bcc Na(100) on top of cubic ZnS(110) by ML-r2SCAN+rVV10 with HSE06 band edges (remark: this method failed a lab check) => barrier height Φ_Bn 0.9 eV
ZnSiSb₂ in Pbca, Sb vacancy by ML-DD-RSH-CAM (remark: further charges may be stable) => (0/1-) level relative to the valence band maximum 0.2 eV
amorphous Zr₀.₃₇Si₀.₃₅Li₀.₂₈O₀.₈₂₃N₀.₅₀₅ by ML-r2SCAN+rVV10 (remark: a learned potential made the glass) => modulus of elasticity in tension 122 GPa
Ni₂LuSb(110) surface in Fm3̄m by ML-r²SCAN => electron work function 3.7 eV
GaAlSc₂N₄ in Pm by ML-r²SCAN => clamped-ion dielectric permittivity ε(∞) 5.8
SnTe in Pnma, N on Sn's site by ML-HSE06 (remark: further charges may be stable) => (1+/0) level relative to the valence band maximum 0.1 eV
Zr₈Pb₃Ca₅O₂₄ in R3 by ML-r²SCAN => modulus of rigidity 68 GPa
Ti₃Na₄BrCl₇ in Pmmm by ML-r²SCAN => estimated energy band gap 0.5 eV
ZrCa₄N₄ in P1̄, Nb substituting for Zr by ML-r2SCAN with HSE06 band edges (remark: further charges may be stable) => (1+/0) level relative to the valence band maximum 2.2 eV
crystalline NiMoN₂ on a-Al₂O₃, interfacial oxygen 7 nm⁻² by ML-r²SCAN (remark: a learned potential made the glass; this method failed a lab check) => effective gate work function φ_m,eff 6.0 eV
AgLuSrTe₃ in Cmcm by ML-r2SCAN+rVV10 => electron effective mass m* 0.5 m_e
Rh₃Sn₅Zn₂Mn₃La₃ in P1̄ by ML-r²SCAN => modulus of rigidity 39 GPa
La₄PTeS₂ in P2/m by ML-r2SCAN+rVV10 => free-carrier plasma frequency 3.3 eV
Sc₃B in I4̄ by ML-HSE06 => estimated energy band gap 0.0 eV
amorphous Ga24As57Se19 by an ML model of a learned potential => mass density 4.7 g/cm^3
Pt₃Sn(111) on YAlO₃(100) by ML-r2SCAN+rVV10 (remark: this method failed a lab check) => interfacial cleavage energy 1.3 J m-2